compound, symmetry, functional, result
Ta4Si2C, Pbam, ML-r2SCAN meta-GGA, plasma frequency ω_p 3.35 eV
Ba₂Pt₃Si₃Zn₄, No. 82, ML-r2SCAN meta-GGA, plasma frequency ω_p 3.09 eV
InPt₂Sc₂, No. 127, ML-r2SCAN meta-GGA, plasma frequency ω_p 4.32 eV
AuLa₅Pd₄, No. 123, ML-r2SCAN meta-GGA, plasma frequency ω_p 5.08 eV
Ca2Co3RhC4, I4/mmm, ML-r2SCAN meta-GGA, plasma frequency ω_p 3.19 eV
Ba₂SiW₂, No. 166, ML-r2SCAN+rVV10, plasma frequency ω_p 2.66 eV
Cu₂GeNb, No. 123, ML-r2SCAN meta-GGA, plasma frequency ω_p 4.70 eV
B₂PtRu₇Ti₁₈, No. 166, ML-r2SCAN meta-GGA, plasma frequency ω_p 1.91 eV
SbY, No. 123, ML-r2SCAN+rVV10, plasma frequency ω_p 4.32 eV
Ra5AlI4, I4/m, "ML-r2SCAN, from the Fermi surface", average Drude plasma frequency 1.70 eV
BBiMnY₂, No. 3, ML-r2SCAN meta-GGA, plasma frequency ω_p 1.59 eV
AuCo₂Zr₆, No. 71, ML-r2SCAN meta-GGA, plasma frequency ω_p 1.88 eV
Ti4Cr2C3Ga3, C2/c, ML-r2SCAN meta-GGA, plasma frequency ω_p 1.76 eV
AlGa₉IrZn, No. 123, ML-r2SCAN meta-GGA, plasma frequency ω_p 6.37 eV
Al₂GeLa₆, No. 189, ML-r2SCAN meta-GGA, plasma frequency ω_p 1.81 eV
YRh3Zr, Pm-3m, ML-r2SCAN meta-GGA, plasma frequency ω_p 2.79 eV
CdMgMn₅Te₁₀, No. 166, "ML-r2SCAN+rVV10, from the Fermi surface", average Drude plasma frequency 2.40 eV
Ge₂PtY₂, No. 12, ML-r2SCAN meta-GGA, plasma frequency ω_p 2.66 eV
BaPdSr₄, No. 12, ML-r2SCAN meta-GGA, plasma frequency ω_p 2.05 eV
Yb2Ge, Pnma, ML-r2SCAN meta-GGA, plasma frequency ω_p 0.77 eV
HfPt₆Ti₅, No. 71, ML-r2SCAN meta-GGA, plasma frequency ω_p 3.80 eV
InPd₂Sm₂, No. 127, ML-r2SCAN meta-GGA, plasma frequency ω_p 3.73 eV
B₄LaMn₄, No. 13, ML-r2SCAN meta-GGA, plasma frequency ω_p 1.56 eV
Ca₆Tl₅, No. 71, "ML-PBEsol, from the Fermi surface", average Drude plasma frequency 3.20 eV